Calculated results with some random noise added

| Formula | Case | Functional | (0/2−) thermodynamic transition level above the valence band edge [eV] |
|---|---|---|---|
| monoclinic hafnium dioxide | defect pair of a F atom occupying an O lattice site and an interstitial H atom | approximate DFT-HSE06 | 5.5 |